Estimated by a model fitted to DFT

{"formula": "SiC", "case": "Na_Si–V_Si pair with charge +1, 4H", "xc": "ML-HSE06", "rate-limiting migration barrier [eV]": 4.97}
{"formula": "rutile SnO2", "case": "+1 state of I in interstitial configuration", "xc": "estimated HSE06", "kinetic barrier to long-range diffusion [eV]": 0.63}